Estimates, from a fitted model

Columns: ML-estimated bulk modulus K [GPa]; ML-estimated Hill shear modulus [GPa]; ML-estimated linear thermal expansion coefficient [10⁻⁶/K]; ML-estimated Young's modulus [GPa]
Ba2ErI7 18.3 8.5 29 21.7
NiNbIr2 276 145 7.9 378
YbTe0.2S0.8 64 39.7 16 95
Na6MgAs4 29.3 16.3 30 39.5
Sn0.8Co6.32Mo0.22W0.66 193 81 12 218
VAu3 154 40.5 15 116
Cs2Ca(CO3)2 [No. 166] 41.6 19.9 23 50.1
CuNb2Pb3O9 90 46.4 9 118